1. Cu4MgO10 [No. 1]: ML-r²SCAN + spin-orbit coupling SOC-induced conduction-band spin splitting 1 meV